# Learned estimates of DFT results (not first-principles results)

- BaHo<sub>2</sub>FeS<sub>5</sub> (111) surface [I4/mcm, #140]: ML-r²SCAN (remark: 4f levels left out) valence band maximum below the vacuum level 4.54 eV
- Ge<sub>2</sub>N<sub>3</sub>H (110) surface [Cmc2<sub>1</sub>, #36]: ML-r²SCAN valence band maximum below the vacuum level 6.54 eV
- barium aluminum niobate (Ba<sub>2</sub>AlNbO<sub>6</sub>) [P6<sub>3</sub>/mmc, #194], (10-11) surface plane: ML-r²SCAN valence band maximum below the vacuum level 4.57 eV
- PdCrSnO<sub>6</sub> (110) surface [P4<sub>2</sub>nm, #102]: ML-r²SCAN valence band maximum below the vacuum level 6.81 eV
- AsPN2O2 [P3m1], (0001) surface: ML-r²SCAN valence band maximum below the vacuum level 6.67 eV
- K<sub>2</sub>LaSbTe<sub>4</sub> (10-1) surface [P2/m, #10]: ML-r²SCAN+rVV10 valence band maximum below the vacuum level 4.52 eV
- Na<sub>2</sub>LiUO<sub>4</sub> (114) surface [I4/mmm, #139]: ML-r²SCAN+U valence band maximum below the vacuum level 3.17 eV
- Pb<sub>3</sub>BiNiNb<sub>3</sub>O<sub>13</sub> (010) surface [Pc, #7]: ML-r²SCAN+U valence band maximum below the vacuum level 5.91 eV
- LiMgMnO<sub>4</sub> (110) surface [Imma, #74]: ML-r²SCAN valence band maximum below the vacuum level 5.70 eV
- K2SnSe4 [P21/c], (100) surface: ML-r²SCAN+rVV10 valence band maximum below the vacuum level 5.08 eV
- Cs4CaI6 [R-3c], (11-20) surface: ML-r²SCAN valence band maximum below the vacuum level 5.58 eV
- KCaWReO<sub>8</sub> (100) surface [I-4, #82]: ML-r²SCAN valence band maximum below the vacuum level 7.68 eV
- Ta<sub>5</sub>Co<sub>2</sub>Rh<sub>3</sub>Se<sub>8</sub>S<sub>12</sub> (010) surface [Pmn2<sub>1</sub>, #31]: ML-r²SCAN valence band maximum below the vacuum level 5.69 eV
- LiIn<sub>2</sub>S<sub>3</sub>I (10-1) surface [Cm, #8]: ML-r²SCAN+rVV10 valence band maximum below the vacuum level 6.46 eV
- SrCaSn2S4 [P2/m], (111) surface: ML-r²SCAN+rVV10 valence band maximum below the vacuum level 4.14 eV
- Hg3Te2I2 [Cmm2], (110) surface: ML-r²SCAN+rVV10 valence band maximum below the vacuum level 5.83 eV